Rough figures, taken from calculations and perturbed at random.

Approximate r2SCAN unrelaxed work of separation for TaV/SiO2 (remark: a learned potential made the glass): about 2.23 J/m^2.
Density functional theory with approximate PBE0 puts the E_bind (isolated defects minus complex) for (F_O-S_O)•• from F_O• + S_O• for a F–S defect pair (F_O–S_O) in low quartz (silicon dioxide) (remark: the host may rearrange around F_O–S_O(+2)) at about -0.79 eV.
The interfacial segregation energy (Si bulk reference) for Bi in place of Si at the interface of GaP on Si(001) (1.69×10¹⁴ per cm²), according to approximate HSE06, is about 0.00 eV.
Based on approximate HSE06, the E_bind (isolated defects minus complex) for neutral pair from neutral constituents for a vacancy–H defect pair (V_Si–H_i) in zinc blende Si0.5Ge0.5 (an ordered alloy) is estimated at about 2.5 eV.
